These calculated values have been blurred a little, so none is exact

| Crystal | Symmetry | Case | Theory | Result |
|---|---|---|---|---|
| HfO2 | - | Cu in interstitial configuration in the +1 charge state, monoclinic | approximate HSE06 | activation energy for migration (within the (1 0 0) plane) 2.11 eV |
| HfSiO4 | I41/amd | S migration by the interstitial mechanism, zircon-type, charge +2 | approximate HSE06 | migration barrier (along [0 0 1]) 1.84 eV |
| InP | - | Sn_int [+2], zinc-blende | approximate r2SCAN | migration enthalpy (in all three dimensions) 1.21 eV |
| WS2 | P63/mmc | interstitial Zn with charge +2, bulk 2H | approximate r2SCAN | migration barrier (within the (0 0 1) plane) 0.02 eV |